Estimates, from a fitted model

For each compound: ML-estimated work function [eV]; ML-estimated compression modulus [gigapascals]; ML-estimated shear modulus [gigapascals]; ML-estimated energy of formation [eV per atom]
GePt3 | 5.21 230 59 -0.40
Fe1.01Se0.8Te0.2 | 4.88 35 20 -0.32
Hf3P4 | 4.10 130 74 -1.25
Os0.92Sr0.08 | 4.06 310 160 0.06
CeMg4 (space group I4/mmm) | 3.37 38 21 -0.09
MgCuO2 (space group R-3m) | 5.36 140 80 -1.93
RuI2 | 4.81 25 13 -0.21
Pd1.4Sn0.6N2 | 4.92 150 63 0.17